Estimates from a network trained on simulations for possibly hypothetical materials (not calculations).

| Compound | Symmetry | Theory | Remark | Result |
|---|---|---|---|---|
| Sn₁₅MnBi₁₆O₅₆ | P1̄ | ML-r2SCAN | - | electron effective mass 8.1 mₑ |
| Zr₀.₅Si₀.₄₆La₀.₀₄Ox glass | - | ML-r2SCAN+rVV10 | a learned potential made the glass | mass density ρm 4.01 g/cm^3 |